Crystal & Symmetry & Case & Theory & Remark & Result \\
\hline
NiCr(NO4)2 & C2/m & - & ML-DFT-r2SCAN & without LO-TO splitting & highest phonon wavenumber at q = 0 (without LO–TO splitting) 1377 1/cm \\
film of HfSi on InGaAs2(110) & - & - & ML-DFT-r2SCAN & - & specific interfacial energy 0.9 J m⁻² \\
CsRb2AgS2 & No. 58 & - & ML-DFT-HSE06 & - & predicted E_gap 3.0 eV \\
Pt3Pb & No. 221 & (211) facet & ML-DFT-r2SCAN & - & γ_surf 1.2 J m⁻² \\
crystalline WYN2/a-HfSiO4, with 7 interfacial O atoms per nm² & - & - & ML-DFT-r2SCAN & a learned potential made the glass & work of adhesion Wad for rigid separation 2.7 J m⁻² \\
Ag & Fm-3m & dilute Te solute & ML-DFT-r2SCAN & - & solution energy relative to the elemental solute 0.3 eV \\
a-HfLaON (34.1 at.% Hf, 4.2 at.% La, 35.8 at.% O and 25.9 at.% N) & - & - & ML-DFT-r2SCAN & a learned potential made the glass & total dielectric constant (electronic + ionic) 24 \\
a-Y-Se-Sc (45 at.% Se and 9 at.% Sc, balance Y) & - & - & ML-r²SCAN+rVV10 & a learned potential made the glass & density 5.0 g/cm³ \\